Surrogate-model predictions

## hexagonal La2O3, single O vacancy next to a single W atom replacing La
ML-HSE06 results
binding energy (attraction positive) for W_La(+2) + v_O(+2) → W_La–v_O(+4): 0.05 eV

## wurtzite GaN, complex formed by a substitutional Si impurity at the Ga site and a vanadium interstitial defect
ML-predicted HSE06 results
association energy for Si_Ga• + vanadiumᵢ• -> (Si_Ga–vanadiumᵢ)•• (isolated defects minus complex): -0.32 eV

## α-quartz SiO2, single Re atom replacing Si as a nearest neighbour of a vacancy on the O sublattice
ML-estimated HSE06 results
binding energy (attraction positive) for Re_Si(0) + v_O(0) → Re_Si–v_O(0): 1.27 eV

## diamond-cubic Ge in Fd-3m, nearest-neighbor pair of a Li interstitial and S in place of one Ge atom
surrogate HSE06 results
association energy for S_Ge(0) + Li_i(+1) → S_Ge–Li_i(+1): 0.61 eV

## zinc-blende InP, Be on In's site next to Nb on In's site
ML-estimated HSE06 results
binding energy (attraction positive) for Be_In(-1) + Nb_In(+1) → Be_In–Nb_In(0): 0.3 eV

## C in Fd-3m, N on C's site next to vanadium (V, which isn't a vacancy) on C's site
ML-estimated HSE06 results
pairing energy (EF at midgap, positive means attraction): 2.42 eV

## bixbyite In2O3 in Ia-3, vanadium interstitial defect adjacent to Sc replacing In
ML-HSE06 results
binding energy (positive if they attract) (Sc_In(0) + vanadium_i(+3) → Sc_In–vanadium_i(+3)): 0.28 eV

## 2H-MoS2, Nb on Mo's site next to Ta on Mo's site
ML-predicted HSE06 results
energy released by the reaction Nb_Mo(-1) + Ta_Mo(-1) + h⁺ → Nb_Mo–Ta_Mo(-1): -0.22 eV

## silicon, substitutional O on the Si site in the first coordination shell of the O_i defect
estimated HSE06 results
charge-neutral pair binding energy: 1.31 eV

## B4 ZnO, F on O's site next to Sc on Zn's site
surrogate HSE06 results
binding energy (positive if they attract) (Fermi level at the valence band's top): -0.66 eV

## rutile SnO2, defect pair of a substitutional Re impurity at the Sn site and vanadium in an interstitial position
ML-hybrid DFT (HSE06) results
binding energy Eb (positive means attraction) for (Re_Sn–vanadium_i)^0 formed from Re_Sn^+ + vanadium_i^0 + e⁻: 1.13 eV

## β-Ga2O3, Li_i-Ni_i complex
ML-predicted HSE06 results
binding energy for Li_i(+1) + Ni_i(+1) → Li_i–Ni_i(+2): -0.31 eV

## α-Al2O3 in R-3c, C interstitial beside a Be atom at an interstitial site
ML-HSE06 results
complex binding energy with E_F at the valence band's top: -2.22 eV

## 4H-SiC in P63mc, interstitial C paired with the Cr_i defect at nearest-neighbour distance
ML-HSE06 results
binding energy (positive if they attract) (Fermi level at the valence band's top): -0.31 eV

## cubic Y2O3 in Ia-3, K on Y's site next to interstitial vanadium (V, which isn't a vacancy)
ML-HSE06 hybrid DFT results
binding energy (positive if they attract) (K_Y(-2) + vanadium_i(0) → K_Y–vanadium_i(-2)): 0.35 eV

## zinc-blende AlAs, complex of Cl substituting for As and substitutional Mo on the Al sublattice
ML-estimated HSE06 results
energy lowering upon pairing, Cl_As(0) + Mo_Al(0) → Cl_As–Mo_Al(0): 1.15 eV

## monoclinic HfO2, nearest-neighbour pair of a vacancy on the Hf sublattice and Ba on the Hf sublattice
estimated HSE06 results
energy released by the reaction Ba_Hf(-2) + v_Hf(-4) → Ba_Hf–v_Hf(-6): -0.52 eV

## fluorite CaF2, nearest-neighbor pair of W at a Ca site and substitutional Cl on the F sublattice
ML-HSE06 results
binding energy (positive if they attract) (Cl_F(0) + W_Ca(-3) + e⁻ → Cl_F–W_Ca(-4)): 1.15 eV

## rutile TiO2 in P42/mnm, B_Ti-S_O complex
ML-estimated HSE06 results
complex binding energy, B_Ti(-1) + S_O(+8) → B_Ti–S_O(+7): 2.3 eV

## Cu2O in Pn-3m, Zr_Cu-V_Cu complex
surrogate HSE06 results
energy lowering upon pairing, Zr_Cu(+1) + v_Cu(-1) → Zr_Cu–v_Cu(0): 0.97 eV

## bixbyite Sc2O3, Li_Sc-Na_i pair
estimated HSE06 results
binding energy (positive if they attract) (Fermi level at mid-gap): 1.29 eV

## Hf0.5Zr0.5O2 in hafnia's polar orthorhombic form, with Hf and Zr in alternate (001) planes, Ag on Zr's site next to Zr on Hf's site
surrogate HSE06 results
neutral complex dissociation energy: 0.18 eV

## cubic GaAs, nearest-neighbor pair of a N_As substitution and a Mo_Ga substitution
surrogate HSE06 results
energy gain upon Mo_Ga(+1) + N_As(0) → Mo_Ga–N_As(+1): 0.42 eV

## monoclinic ZrO2, W on Zr's site next to interstitial Co
ML-predicted HSE06 results
complex binding energy, W_Zr(0) + Co_i(+1) → W_Zr–Co_i(+1): 0.4 eV

## zinc-blende SiGe, As on Si's site next to O on Ge's site, an ordered alloy
surrogate HSE06 results
binding energy, neutral complex from neutral partners: 1.45 eV

## rhombohedral LaAlO3, Hf on La's site next to Ta on Al's site
ML-estimated HSE06 results
binding energy evaluated at the valence band's top: 0.01 eV

## zinc-blende GaP in F-43m, Ti on Ga's site next to a vacancy of P
surrogate HSE06 results
binding energy with pair and constituents neutral: 1.26 eV

## bulk hexagonal BN, B interstitial next to a Fe_i interstitial
estimated HSE06 results
Fermi-level-dependent binding energy at the valence band's top: -1.95 eV

## wurtzite AlN, Mn_Al-Li_i pair
ML-estimated HSE06 results
pair binding energy (Mn_Al(-1) + Li_i(+1) + e⁻ → Mn_Al–Li_i(-1)): 0.97 eV

## 2H-WS2 in P63/mmc, first-neighbour pair formed by F at an interstitial site and N at an interstitial site
ML-estimated HSE06 results
binding energy of the complex formed via F_i(-1) + N_i(0) → F_i–N_i(-1): 0.39 eV

## zinc-blende CdTe, single Si atom replacing Te adjacent to Sr at a site normally held by Cd
ML-estimated HSE06 results
pair binding energy for a Fermi level at the conduction band's bottom: 0.17 eV

## tetragonal GeO2, Ni atom at an interstitial site beside a Ge vacancy
ML-predicted HSE06 results
fixed-charge binding energy (q = -2): 4.84 eV